Surrogate-model predictions

Q: What does estimated r²SCAN+rVV10 give for a film of hexagonal InN(0001)A on rhombohedral Bi₂Se₃(0001)?
A: The work of separation W_sep is 0.96 J/m².

Q: What does estimated r²SCAN+rVV10 give for a film of tetragonal Pd₄Se(100) on tetragonal Cu₂WS₄(001) (remark: this method failed a lab check: work of separation)?
A: The work of separation W_sep is 1.4 J/m².

Q: What does estimated r²SCAN+rVV10 give for a film of tetragonal La₂BiO₂(101) on monoclinic As₂Te₃(001) (remark: this method failed a lab check: work of separation)?
A: The work of separation W_sep is 1.18 J/m².

Task: estimate the estimated r²SCAN+rVV10 result for Pm-3m TbZn(100) on Pnma Ba3GeO(010) (remark: this method failed a lab check: work of separation).
Answer: work of separation W_sep 1.38 J/m²

Q: What does estimated r²SCAN+rVV10 give for a Cu₃Au(111)/TiAl-ended Ti₃AlC(111) stack (remark: this method has passed no lab check, and failed one on pairs that react)?
A: The work of separation W_sep is 3.59 J/m².

Q: What does estimated r²SCAN+rVV10 give for a film of cubic Mo(100) on cubic ZnS(110) (remark: this method failed a lab check: work of separation)?
A: The work of separation W_sep is 2.32 J/m².

Task: estimate the estimated r²SCAN+rVV10 result for a film of tetragonal Ta₃B₂(111) on hexagonal BeO(101̄0) (remark: this method failed a lab check: work of separation).
Answer: work of separation W_sep 2.25 J/m²

Q: What does estimated r²SCAN+rVV10 give for a film of rhombohedral MoB₂(011̄2) on cubic NbN(100)?
A: The work of separation W_sep is 2.92 J/m².

Q: What does estimated r²SCAN+rVV10 give for a film of cubic LaZn(100) on W(111) (Pm3̄n)?
A: The work of separation W_sep is 4.08 J/m².

Task: estimate the estimated r²SCAN+rVV10 result for an Os(0001)/diamond-structured C(110) stack (remark: this method failed its lab check).
Answer: work of separation W_sep 4.95 J/m²

Q: What does estimated r²SCAN+rVV10 give for a film of trigonal Ta₂N(101̄0) on tetragonal TiSb₂(112)?
A: The work of separation W_sep is 3.31 J/m².

Q: What does estimated r²SCAN+rVV10 give for a film of cubic HfW₂(110) on hexagonal CrSi₂(101̄0) (remark: this method failed a lab check: work of separation)?
A: The work of separation W_sep is 5.7 J/m².

Q: What does estimated r²SCAN+rVV10 give for P21/m ZrTe3(001) on Fm-3m NbN(100)?
A: The work of separation W_sep is 1.03 J/m².

Q: What does estimated r²SCAN+rVV10 give for a film of hexagonal ZnS(0001)A on hexagonal TlInS₂(0001)?
A: The work of separation W_sep is 0.4 J/m².

Q: What does estimated r²SCAN+rVV10 give for a film of trigonal PtSe₂(0001) on cubic Rh(110)?
A: The work of separation W_sep is 1.94 J/m².

Q: What does estimated r²SCAN+rVV10 give for a film of monoclinic Al₂Ge₂O₇(110) on tetragonal CaWO₄(101)?
A: The work of separation W_sep is 1 J/m².